Surrogate-model predictions

crystal, symmetry, system, functional, remark, +2/+1 thermodynamic level (from VBM) [eV]
monoclinic HfO2, P21/c, nearest-neighbour configuration of an extra Cr atom between lattice sites and W on the Hf sublattice, ML-predicted HSE06, shallow levels aren't counted, 3.18